tetragonal Ag8H8C16O5 [I4_1/a] by ML-HSE → predicted least direct gap with spin-orbit coupling 2.95 eV
TlCdIrCl6 [P21/m] by ML-HSE → predicted least direct gap with spin-orbit coupling 3.26 eV
tetragonal SeHfO4 [I4_1md] by ML-HSE → predicted least direct gap with spin-orbit coupling 4.33 eV
orthorhombic Tl3NbSe2S2 [Fmm2] by ML-HSE → predicted least direct gap with spin-orbit coupling 2.33 eV
Cs2PoBr4Cl2 [I4/mmm] by ML-r2SCAN+rVV10 → predicted least direct gap with spin-orbit coupling 2.34 eV
orthorhombic PbTbAgSe3 [Pnma] by ML-HSE (remark: 4f levels left out) → predicted least direct gap with spin-orbit coupling 1.86 eV
Zn4Te3S [P2/c] by ML-r2SCAN+rVV10 → predicted least direct gap with spin-orbit coupling 1.23 eV
orthorhombic AgSnSbS4 [Imma] by ML-HSE → predicted least direct gap with spin-orbit coupling 1.02 eV
monoclinic Sr3PaAl2As3O4 [P2/m] by ML-r2SCAN+rVV10 → predicted least direct gap with spin-orbit coupling 1.08 eV
monoclinic BaAgScTe3 [P2_1/m] by ML-r2SCAN+rVV10 → predicted least direct gap with spin-orbit coupling 0.53 eV
monoclinic TlPaOBr4 [C2/m] by ML-GW (G0W0@r2SCAN) → predicted least direct gap with spin-orbit coupling 4.14 eV
monoclinic Ba2ZnCl6 [P2_1/c] by ML-r2SCAN+rVV10 → predicted least direct gap with spin-orbit coupling 5.24 eV